Compound; Method; Remark; Estimated E_Tauc [eV]
glassy Si0.39La0.35Al0.26Ox; ML-r²SCAN with HSE06's shift; "a learned potential made the glass; this method failed a lab check"; 6.35
glassy Ni–Ga–S (65 at.% Ni, 16 at.% Ga and 19 at.% S); ML-r²SCAN with HSE06's shift; "a learned potential made the glass; this method failed a lab check"; 2.91
glassy Ge–Sb–Te (14 at.% Ge, 42 at.% Sb and 44 at.% Te); ML-r²SCAN with HSE06's shift; "a learned potential made the glass; this method failed a lab check"; 0.46
amorphous Si59B26Ba15 oxynitride with 46% N; ML-r²SCAN with HSE06's shift; "a learned potential made the glass; this method failed a lab check"; 4.91
glassy Ti-Te-Si-O-N (cation ratio Ti:Te:Si = 56:23:21, N/(N+O) = 0.47); ML-r²SCAN with HSE06's shift; "a learned potential made the glass; this method failed a lab check"; 2.84
glassy Ta–Te (34 at.% Ta and 66 at.% Te); ML-r²SCAN with HSE06's shift; "a learned potential made the glass; this method failed a lab check"; 1.42
amorphous Al72Ta18La10 oxide; ML-r²SCAN with HSE06's shift; "a learned potential made the glass; this method failed a lab check"; 5.27
glassy AlLaTiOx (Al:La:Ti = 80:11:9); ML-r²SCAN with HSE06's shift; "a learned potential made the glass; this method failed a lab check"; 4.55
glassy silicon hafnium zirconium oxide (Hf/(Si+Hf+Zr) = 0.37, Zr/(Si+Hf+Zr) = 0.24); ML-r²SCAN with HSE06's shift; "a learned potential made the glass; this method failed a lab check"; 5.60
amorphous C80Nb11Ta9 oxide; ML-r²SCAN with HSE06's shift; "a learned potential made the glass; this method failed a lab check"; 4.49
amorphous Hf62Zr27Lu11 oxide; ML-r²SCAN with HSE06's shift; "a learned potential made the glass; this method failed a lab check"; 5.29
amorphous Sb10Hf70Se11In9; ML-r²SCAN with HSE06's shift; "a learned potential made the glass; this method failed a lab check"; 2.50